Machine-learning estimates, not calculations

| formula | theory | ideal work of separation [J m-2] |
|---|---|---|
| sillenite-type Bi12SiO20(100) grown on NaCl-type NaI(100) | ML-r2SCAN+rVV10 | 0.47 |